Output of a DFT surrogate for possibly hypothetical materials (not simulated directly):

We ran ML-r2SCAN+rVV10 on monoclinic C₁₀H₁₂FNO₃ [P2₁] and found that its heat of formation is -0.4 eV/atom.
We ran ML-r²SCAN on tetragonal SrTaCu₂As₃ (110) [P4̄m2] and found that its work function Φ is 3.8 eV.
We ran ML-r²SCAN on monoclinic Cs₂RbSn₂F₇ [C2/m] and found that its bulk modulus B0 is 18 GPa.
When monoclinic Zn₂GeP (101) [P2₁/m] is calculated with ML-r²SCAN, the surface formation energy is 0.6 J/m².
When K8In8O19 [Cm] is calculated with ML-r²SCAN, the mean κ_lat at 300 K with no phonon–isotope scattering (r2SCAN phonon BTE) is 2.0 W m-1 K-1.
When tetragonal Fe₃Ru₅B₂ [P4/mbm] is calculated with ML-r²SCAN, the ρ(300 K) is 71 μΩ cm.
We ran ML-r2SCAN+rVV10 with HSE06 band edges on monolayer MoSi₂N₄ supported on TiSe₂ (remark: this method failed a lab check) and found that its n-type Schottky barrier is 1.8 eV.
When the Tl(0001)/CaWO₄(001) interface is calculated with ML-r2SCAN+rVV10 with HSE06 band edges, the n-type Schottky barrier is 0.8 eV.
When melt-quenched amorphous Ti₀.₈₉Al₀.₁₁Ox is calculated with ML-r2SCAN with HSE06's shift (remark: a learned potential made the glass; this method failed a lab check), the estimated optical band gap (Tauc) is 4.0 eV.
We ran ML-r²SCAN on cubic Sc₃MgTi₄ [Im3̄m] and found that its estimated energy band gap is 0.0 eV.
When the Cu host with Tl solute at T = 850 K is calculated with ML-r²SCAN, the free energy of solute segregation to grain boundaries is -0.7 eV.
When a MgI₂(0001)/GaS(0001) stack is calculated with ML-r2SCAN+rVV10 with HSE06 band edges, the hole barrier from MgI₂ into GaS is -0.6 eV.
When Sr3Ca5Sn5Ti3O24 [P1] is calculated with ML-r2SCAN+U, the estimated energy band gap is 3.6 eV.
When hexagonal Zn₂AgFe₃ [P6₃/mmc] is calculated with ML-r2SCAN, quasi-harmonic to first order, the αV/3 at 300 K (r2SCAN) is 16 ppm/K.
We ran ML-PBEsol with spin–orbit coupling on cubic CuIr₅S₈ [F4̄3m] and found that its ρ(300 K) is 143 μΩ cm.
We ran ML-r2SCAN+rVV10 on Fm-3m NaF(100) on I-4 ZnGa2Te4(100) (remark: this method failed a lab check) and found that its work of separation W_sep is 0.1 J/m².